AlThHf, ML-estimated atomic volume: 23.9 Å³/atom (RT)